Approximate values from a learned model for possibly hypothetical materials (not first-principles results).

Crystal	Functional	Remark	Static dielectric constant
amorphous Sn46Ge25In23Al6 oxide	ML-DFT-r2SCAN	a learned potential made the glass	13.2